Machine-learned estimates follow: all values approximate what the named method would give, and none is a calculation or measurement. Some random noise has been added.

ML-predicted HSE06 binding energy (positive if they attract) (between neutral defects) for the Fe_Y–C_O pair in cubic yttrium oxide (Ia-3): 3.2 eV.
The ML-predicted HSE06 number for the complex binding energy (energy cost of separating the pair) for neutral pair from neutral constituents of a vacancy of Al next to Mn on Al's site in rhombohedral LaAlO3 (R-3c) is 1.0 eV.
Entry for the nearest-neighbour pair of the Zn adatom and the Si_Mo substitutional defect in 1L MoTe<sub>2</sub> (remark: all defects neutral): ML-predicted HSE06 defect-pair binding energy = 2.27 eV.
Entry for Bi on Ga's site next to Cl on O's site in β-Ga2O3 (C2/m): ML-predicted HSE06 E_bind (isolated defects minus complex) for neutral defects = about -0.4 eV.
For the E_bind for neutral pair from neutral constituents (> 0 is attractive) of a nearest-neighbor Mn_Al–N_O pair in alpha-Al2O3, ML-predicted HSE06 yields 1.4 eV.
Estimated binding energy (positive if they attract) (between neutral defects) for the P_O-Va_O complex in cubic yttrium oxide (Ia3̄) (ML-predicted HSE06): about 4.8 eV.
Turning to the complex formed by Ta replacing Si and an interstitial Zr atom (Ta_Si–Zrᵢ) in N₂OSi₂ (Cmc2₁, #36), the ML-predicted HSE06 binding energy (positive if they attract) (between neutral defects) amounts to about 1.19 eV.
The association energy (positive means attraction) for neutral pair from neutral constituents for a zirconium–tungsten defect pair (Zr_{Ti}–Wᵢ) in rutile (titanium(IV) oxide), according to ML-predicted HSE06, is 0.3 eV.
In the ML-predicted HSE06 description of the v_F–Mg_Ca complex in cubic CaF2, the pair binding energy (positive means attraction) for neutral defects is 0.5 eV.
Q: What is the ML-predicted HSE06 pairing energy for neutral pair from neutral constituents (positive if bound) for La incorporated on the Cu sublattice next to a Cu vacancy defect in cuprite (dicopper oxide)? A: 3.0 eV.
Note that the ML-predicted HSE06 E_bind (neutral pair from neutral constituents, positive means attraction) for Li on Zr's site next to Ni on Zr's site in monoclinic ZrO2 (P21/c) is 0.7 eV.
Based on ML-predicted HSE06, the binding energy (positive if they attract) (between neutral defects) for the Nb(i)–P(As) complex in cubic boron monoarsenide (F-43m) is estimated at 0.87 eV.
With exchange and correlation described by ML-predicted HSE06, the binding energy E$_b$ (neutral pair from neutral constituents, positive means attraction) for Si on O's site next to interstitial Ag in alpha-SnO (P4/nmm) is 0.6 eV.
Going by ML-predicted HSE06, the E$_{b}$ (positive means attraction) for neutral defects for the Vac$_\text{Te}$-Mn$_\text{i}$ associate in zincblende ZnTe should be 1.64 eV.
